Machine-learning estimates, not calculations

| Formula | Method | Remark | Work of separation [J/m²] |
|---|---|---|---|
| HfC (001) (rock salt structure) with a Sb (0001) overlayer | ML-r2SCAN+rVV10 | this method has passed no lab check, and failed one on pairs that react | 0.79 |
| fcc Ag (100)/rhombohedral MoS2 (0001) stack | ML-r2SCAN+rVV10 | this method failed a lab check: work of separation | 0.8 |
| hexagonal Pd2Ge (10-10)/B2 HoRh (110) stack | ML-r2SCAN+rVV10 | - | 3.09 |
| cubic Fe4N (110)/tetragonal AgAuF4 (100) stack | ML-r2SCAN+rVV10 | this method failed a lab check: work of separation | 3.89 |
| hexagonal Zr (0001)/α-SnWO4 (010) stack | ML-r2SCAN+rVV10 | this method failed a lab check: work of separation | 2.08 |
| HfN (110) (rock salt structure) with a Rh (111) overlayer | ML-r2SCAN+rVV10 | this method has passed no lab check, and failed one on pairs that react | 4.48 |
| W5Si3 (101) (W5Si3 structure) with an Au (111) overlayer | ML-r2SCAN+rVV10 | this method has passed no lab check, and failed one on pairs that react | 2.79 |
| C15 PrMg2 (111)/L10 MnPt (110) stack | ML-r2SCAN+rVV10 | - | 2.93 |
| tetragonal TaO2 (100)/cubic CdSe (111)A stack | ML-r2SCAN+rVV10 | this method failed a lab check: work of separation | 1.07 |
| RuAl(110) on SiO2(0001) (quartz structure) | ML-r2SCAN+rVV10 | this method failed a lab check: a work of adhesion's change between two substrates | 0.32 |
| AlB2-type YSi2 (10-10)/tetragonal ZnGa2Te4 (100) stack | ML-r2SCAN+rVV10 | this method failed a lab check: work of separation | 0.4 |
| I4/mmm HfH2(101) on Cmcm CaTi2O4(001) | ML-r2SCAN+rVV10 | - | 1.89 |